# Estimates from a network trained on simulations for real and hypothetical materials

GdOCl in R-3m was studied in ML-r2SCAN, where its ion-clamped dielectric constant (r²SCAN) equals 3.64.

melt-quenched amorphous Ti-N (34 at.% N, balance Ti) was studied in ML-r2SCAN (remark: a learned potential made the glass; the modulus is about 15% above a fully relaxed glass's), where its tensile modulus equals 198 GPa.

Within ML-r2SCAN+rVV10 with HSE06 band edges, the interface between Cu(001) and Ti-terminated CaTiO$_{3}$(010) (orthorhombic perovskite type) is found to have an E$_{c}$ − E$_{F}$ at the interface of 0.37 eV.

Within ML-r2SCAN+rVV10, a (1 1 1)-oriented HgAuV$_{6}$ surface in Pm-3, no. 200 is found to have a surface energy per unit area of 2.37 J/m^2.

Within ML-r2SCAN+rVV10 with HSE06 band edges, orthorhombic Si$_{2}$CN$_{4}$(100) on an orthorhombic SrCaSn(100) substrate is found to have a valence band offset E$_{v}$(Si$_{2}$CN$_{4}$) − E$_{v}$(SrCaSn) of -3.41 eV.

Within ML-r2SCAN+rVV10, P63/m Nb3Se4(10-10) on I41/amd Mo2N(001) (remark: this method failed a lab check) is found to have a W$_{sep}$ of 1.89 J/m^2.

a (1 0 -1)-oriented RhBa$_{2}$F$_{8}$ surface in C2/m, no. 12 was studied in ML-r2SCAN, where its surface energy per unit area equals 0.29 J/m^2.

Within ML-r2SCAN, a (0 0 1)-oriented Zr$_{2}$AlSiS$_{2}$ surface in P-4m2, no. 115 is found to have a surface energy per unit area of 0.36 J/m^2.

Within an ML model of a dielectric-dependent hybrid + SOC, NaSbO$_{3}$/KTaO$_{3}$, coherently strained to (001)-oriented SrGeO$_{3}$ (remark: this method failed a lab check) is found to have a valence band offset E$_{v}$(NaSbO$_{3}$) − E$_{v}$(KTaO$_{3}$) of -0.68 eV.

Within ML-r2SCAN, Al$_{4}$Ga$_{4}$La$_{3}$ in Immm, no. 71 is found to have a shear modulus G of 52 GPa.

Within ML-r2SCAN on a learned potential's paths, cesium vacancy hopping in HfKCsO$_{3}$ in Cmcm, no. 63 (ion charge: 1, path: the easiest) is found to have a barrier height for migration of 0.65 eV.

Within ML-HSE06, a (1 1 0)-oriented SiLiO$_{4}$ surface in P2/c, no. 13 (from the bulk band edges) is found to have an ionization potential of 8.58 eV.

Sn$_{3}$In$_{13}$ in Amm2, no. 38 was studied in ML-r2SCAN, where its Drude plasma energy ħΩ_p equals 7.07 eV.

The (011) surface of BaIr4S8 in C2/m was studied in ML-r2SCAN, where its ionization potential equals 4.49 eV.

a (0 1 0)-oriented YGe surface in Pnma, no. 62 was studied in ML-LDA, where its workfunction equals 3.36 eV.

amorphous SiO2/HfO2 with an oxide layer of 50% Sr and 50% Tc was studied in ML-r2SCAN (remark: a learned potential made the glass; this method failed a lab check; the HfO2 is largely crystalline), where its change in threshold voltage equals -0.732 V.